Estimates for ideal, clean interfaces

We ran estimated r2SCAN+rVV10 on Ir$_2$Si(001) [Pnma] on LiPb(10$\bar{1}$1) [R$\bar{3}$m] and found that its interfacial work of separation is 2.5 J/m^2.
When BaSnO$_3$(110) [Pm$\bar{3}$m] on PtAs$_2$(100) [Pa$\bar{3}$] is calculated with estimated r2SCAN+rVV10, the interfacial work of separation is 1.2 J/m^2.
When LaRu$_2$(100) [Fd$\bar{3}$m] on NbTe$_2$(20$\bar{1}$) [C2/m] is calculated with estimated r2SCAN+rVV10, the interfacial work of separation is 1.7 J/m^2.
We ran estimated r2SCAN+rVV10 on LaRh(010) [Cmcm] on Co$_2$B(101) [I4/mcm] and found that its interfacial work of separation is 3.1 J/m^2.
We ran estimated r2SCAN+rVV10 on Ru$_2$B$_3$(10$\bar{1}$2) [P6$_3$/mmc] on MgH$_2$(100) [P4$_2$/mnm] (remark: this method failed a lab check: work of separation) and found that its interfacial work of separation is 2.6 J/m^2.
We ran estimated r2SCAN+rVV10 on Nb$_4$N$_5$(001) [I4/m] on SrO$_2$(001) [I4/mmm] (remark: this method failed a lab check: work of separation) and found that its interfacial work of separation is 1.9 J/m^2.
We ran estimated r2SCAN+rVV10 on Co(0001) [P6$_3$/mmc] on BaAgP(11$\bar{2}$0) [P6$_3$/mmc] (remark: this method failed a lab check: work of separation) and found that its interfacial work of separation is 2.2 J/m^2.
We ran estimated r2SCAN+rVV10 on Fe$_3$Al$_2$Si$_4$(001) [Cmcm] on Fe(100) [Im$\bar{3}$m] and found that its interfacial work of separation is 4.4 J/m^2.
When WC(10$\bar{1}$0) [P$\bar{6}$m2] on Cd$_2$GeAs$_4$(001) [Pnma] is calculated with estimated r2SCAN+rVV10 (remark: this method failed a lab check: work of separation), the interfacial work of separation is 1.5 J/m^2.
When ScNi$_2$(100) [Fd$\bar{3}$m] on Nb(110) [Im$\bar{3}$m] is calculated with estimated r2SCAN+rVV10, the interfacial work of separation is 4 J/m^2.
We ran estimated r2SCAN+rVV10 on VH$_2$(110) [Fm$\bar{3}$m] on LiGa(111) [Fd$\bar{3}$m] and found that its interfacial work of separation is 1.5 J/m^2.
We ran estimated r2SCAN+rVV10 on P4/mmm CuAu(101) on P212121 BaGeO3(001) (remark: this method failed a lab check: work of separation) and found that its interfacial work of separation is 0.9 J/m^2.
When P4/nmm AcOBr(001) on I41/amd YPO4(110) is calculated with estimated r2SCAN+rVV10, the interfacial work of separation is 0.3 J/m^2.
We ran estimated r2SCAN+rVV10 on Ni(100) [Fm$\bar{3}$m] on Ti$_2$Se(100) [Pnnm] and found that its interfacial work of separation is 4.3 J/m^2.
We ran estimated r2SCAN+rVV10 on IrGe(011) [Pnma] on Sb$_2$Te(0001) [P$\bar{3}$m1] and found that its interfacial work of separation is 1.1 J/m^2.
We ran estimated r2SCAN+rVV10 on Ag$_2$GeS$_3$(100) [Cmc2$_1$] on Rb$_2$SnCl$_6$(110) [Fm$\bar{3}$m] and found that its interfacial work of separation is 0.2 J/m^2.